amorphous Si24Sb12Ga12Se52; an ML model of a learned potential; mass density (ρ): 4.0 g/cm³